{"compound": "89.5SiO₂-10.5Al₂O₃ glass (mol%)", "method": "ML-r2SCAN", "remark": "a learned potential made the glass", "formation energy E_f [eV atom⁻¹]": -2.9}
{"compound": "trigonal La₂O₃ (01-11)/cubic NaF (100) stack", "method": "ML-r²SCAN+rVV10 with HSE06 band edges", "valence band lineup (film measured from the substrate) [eV]": 3.2}
{"compound": "tetragonal Zn₃LuHO₄", "space_group": "I4/mcm", "method": "ML-r2SCAN", "effective mass (holes) [mₑ]": 1.5}
{"compound": "Si₀.₆B₀.₄O₀.₁₆₃N₁.₀₉₁ glass", "method": "ML-r²SCAN+rVV10", "remark": "a learned potential made the glass", "ΔEf [eV atom⁻¹]": -1.2}
{"compound": "1L WSSe (Se side down)/Sb (01-12)", "method": "ML-r²SCAN+rVV10 with HSE06 band edges", "remark": "this method failed a lab check", "Schottky barrier height for electrons [eV]": 0.9}
{"compound": "Gd2GaAlO6", "space_group": "P21/c", "method": "ML-HSE06", "electronic part of the relative permittivity (εel)": 4.0}
{"compound": "cubic rubidium magnesium bromide Rb₆MgBr₈", "space_group": "Fm-3m", "method": "ML-r²SCAN+rVV10", "effective mass (holes) [mₑ]": 9}
{"compound": "trigonal Ba₁₅Al₅Sb₆As₄O₄₅", "space_group": "P-3m1", "method": "ML-r²SCAN+U", "remark": "without LO-TO splitting", "highest phonon wavenumber at q = 0 (without LO–TO splitting) [cm-1]": 820}
{"compound": "amorphous SiO₂–HfO₂ dielectric stack incorporating a layer of Eu–Mo–O with cation fractions of 75% Eu and 25% Mo", "method": "ML-r2SCAN", "remark": "a learned potential made the glass; this method failed a lab check; the HfO2 is largely crystalline", "change in threshold voltage [V]": -0.33}
{"compound": "CeHf7O16", "space_group": "R-3m", "method": "ML-r2SCAN", "high-frequency dielectric constant ε∞ (r2SCAN)": 5.2}
{"compound": "interface between Ta (110) and Pb-ended PbTiO₃ (100)", "method": "ML-r²SCAN+rVV10", "remark": "this method failed a lab check", "interfacial cleavage energy [J/m2]": 1.5}
{"compound": "amorphous Si60Pd28Ti6Zr6 oxide", "method": "ML-r²SCAN+rVV10", "remark": "a learned potential made the glass", "ΔEf [eV atom⁻¹]": -2.6}
{"compound": "orthorhombic vanadium tungsten oxide V₂W₂O₁₁", "space_group": "Amm2", "system": "(111) surface", "method": "ML-r²SCAN+rVV10", "IP [eV]": 8.2}
{"compound": "Ge₅₀P₁₅S₂₄Te₁₁ glass", "method": "ML-r²SCAN+rVV10", "remark": "a learned potential made the glass", "ΔEf [eV atom⁻¹]": 0.0}
{"compound": "interface between TiAl (101) and LaScO₃ (010)", "method": "ML-r²SCAN+rVV10 with HSE06 band edges", "Schottky barrier height for electrons [eV]": 2.1}
{"compound": "PtSb on a GaN (0001) substrate", "method": "ML-r2SCAN", "interface energy per unit area [J/m2]": 1.4}
{"compound": "InSb/InAs interface, (110) orientation, at the in-plane lattice constant of In₀.₉₃₇₅Ga₀.₀₆₂₅As", "method": "ML-HSE06+SOC", "remark": "this method failed a lab check", "conduction band lineup (second layer measured from the first layer) [eV]": -0.7}
{"compound": "glassy Ge₂₁In₇₉", "method": "ML-r²SCAN with HSE06's shift", "remark": "a learned potential made the glass; this method failed a lab check", "estimated optical band gap (Tauc) [eV]": 0.7}
{"compound": "CaSnO₃/NaSbO₃ interface, (001) orientation, at the in-plane lattice constant of SrTiO₃", "method": "an ML model of a dielectric-dependent hybrid+SOC", "remark": "this method failed a lab check", "conduction band lineup (second layer measured from the first layer) [eV]": -2.0}
{"compound": "Hf₆₀N₄₀ glass (ρ = 2.512 g/cm³)", "method": "ML-r²SCAN+rVV10", "remark": "a learned potential made the glass", "Young's modulus E [GPa]": 210}
{"compound": "79In₂O₃-21La₂O₃ glass (mol%)", "method": "ML-r²SCAN+rVV10", "remark": "a learned potential made the glass", "mass density [g/cm3]": 6.7}
{"compound": "amorphous Te91Mg9 oxynitride with 21% N", "method": "ML-HSE06", "remark": "a learned potential made the glass", "estimated energy gap including band tails [eV]": 2.8}
{"compound": "monoclinic Mg₉Zr₂TaGa₉Ni₃", "space_group": "P2₁/c", "method": "ML-r2SCAN", "estimated bandgap energy [eV]": 0.0}
{"compound": "CdI2Cl", "space_group": "C2", "method": "ML-r²SCANh", "remark": "without LO-TO splitting", "highest phonon wavenumber at q = 0 (without LO–TO splitting) [cm-1]": 226}